BiOCl monolayer/Ga(010) by ML-r²SCAN+rVV10 with HSE06 band edges (remark: this method failed a lab check) -> electron barrier -0.19 eV
monolayer SnS2 on AuIn2(111) by ML-r²SCAN+rVV10 with HSE06 band edges (remark: this method failed a lab check) -> electron barrier 0.18 eV
monolayer PbI2 on Mo(111) by ML-r²SCAN+rVV10 with HSE06 band edges (remark: this method failed a lab check) -> electron barrier -0.32 eV
PtSe<sub>2</sub> monolayer/Sn(100) by ML-r²SCAN+rVV10 with HSE06 band edges (remark: this method failed a lab check) -> electron barrier 0.71 eV
MoTe<sub>2</sub> monolayer/Rh(110) by ML-r²SCAN+rVV10 with HSE06 band edges (remark: this method failed a lab check) -> electron barrier 0.76 eV
Bi<sub>2</sub>Te<sub>3</sub> monolayer/Fe(100) by ML-r²SCAN+rVV10 with HSE06 band edges (remark: this method failed a lab check) -> electron barrier -0.68 eV
SnSe monolayer/Ga(010) by ML-r²SCAN+rVV10 with HSE06 band edges (remark: this method failed a lab check) -> electron barrier 0.71 eV
monolayer BiOI on CoSi2(110) by ML-r²SCAN+rVV10 with HSE06 band edges (remark: this method failed a lab check) -> electron barrier -0.26 eV
monolayer h-BN on NbN(100) by ML-r²SCAN+rVV10 with HSE06 band edges (remark: this method failed a lab check) -> electron barrier 1.30 eV
arsenene monolayer/NbN(100) by ML-r²SCAN+rVV10 with HSE06 band edges (remark: this method failed a lab check) -> electron barrier 0.34 eV
SnSe<sub>2</sub> monolayer/AuAl<sub>2</sub>(111) by ML-r²SCAN+rVV10 with HSE06 band edges (remark: this method failed a lab check) -> electron barrier 0.07 eV
monolayer MoSe2 on NbN(100) by ML-r²SCAN+rVV10 with HSE06 band edges (remark: this method failed a lab check) -> electron barrier 0.33 eV
GeSe monolayer/NiSi<sub>2</sub>(111) by ML-r²SCAN+rVV10 with HSE06 band edges (remark: this method failed a lab check) -> electron barrier 1.02 eV
MoSe<sub>2</sub> monolayer/AuIn<sub>2</sub>(111) by ML-r²SCAN+rVV10 with HSE06 band edges (remark: this method failed a lab check) -> electron barrier 0.61 eV
BiOBr monolayer/ZrTe<sub>2</sub> by ML-r²SCAN+rVV10 with HSE06 band edges (remark: this method failed a lab check) -> electron barrier 0.13 eV
monolayer h-BN on V(100) by ML-r²SCAN+rVV10 with HSE06 band edges (remark: this method failed a lab check) -> electron barrier 1.99 eV
Bi<sub>2</sub>Te<sub>3</sub> monolayer/Mo(110) by ML-r²SCAN+rVV10 with HSE06 band edges (remark: this method failed a lab check) -> electron barrier -0.68 eV
GaS monolayer/Ta(111) by ML-r²SCAN+rVV10 with HSE06 band edges (remark: this method failed a lab check) -> electron barrier 1.70 eV
monolayer PdS2 on Ca2N by ML-r²SCAN+rVV10 with HSE06 band edges (remark: this method failed a lab check) -> electron barrier 0.69 eV
monolayer BiOBr on NiSi2(111) by ML-r²SCAN+rVV10 with HSE06 band edges (remark: this method failed a lab check) -> electron barrier -0.22 eV
BiOCl monolayer/Ru(10-11) by ML-r²SCAN+rVV10 with HSE06 band edges (remark: this method failed a lab check) -> electron barrier -0.31 eV
SnSe<sub>2</sub> monolayer/Ag(110) by ML-r²SCAN+rVV10 with HSE06 band edges (remark: this method failed a lab check) -> electron barrier 0.02 eV
ZrS<sub>3</sub> monolayer/AuIn<sub>2</sub>(111) by ML-r²SCAN+rVV10 with HSE06 band edges (remark: this method failed a lab check) -> electron barrier 0.10 eV
monolayer α-In2Se3 (tetrahedral In down) on Ru(11-20) by ML-r²SCAN+rVV10 with HSE06 band edges (remark: this method failed a lab check) -> electron barrier 0.27 eV
monolayer MoSSe (S side down) on graphite by ML-r²SCAN+rVV10 with HSE06 band edges (remark: this method failed a lab check) -> electron barrier 0.21 eV
monolayer ZrS3 on 1T-TaS2 by ML-r²SCAN+rVV10 with HSE06 band edges (remark: this method failed a lab check) -> electron barrier 0.64 eV
ZrS<sub>3</sub> monolayer/MoSi<sub>2</sub>(110) by ML-r²SCAN+rVV10 with HSE06 band edges (remark: this method failed a lab check) -> electron barrier 0.10 eV
PbI<sub>2</sub> monolayer/Pd(100) by ML-r²SCAN+rVV10 with HSE06 band edges (remark: this method failed a lab check) -> electron barrier 1.00 eV
monolayer Bi2Te3 on Au(100) by ML-r²SCAN+rVV10 with HSE06 band edges (remark: this method failed a lab check) -> electron barrier -0.60 eV
monolayer MoSi2N4 on RuO2(110) by ML-r²SCAN+rVV10 with HSE06 band edges (remark: this method failed a lab check) -> electron barrier 1.49 eV
monolayer MoSe2 on TaS2 by ML-r²SCAN+rVV10 with HSE06 band edges (remark: this method failed a lab check) -> electron barrier 1.77 eV
GaTe monolayer/ZrTe<sub>2</sub> by ML-r²SCAN+rVV10 with HSE06 band edges (remark: this method failed a lab check) -> electron barrier 1.38 eV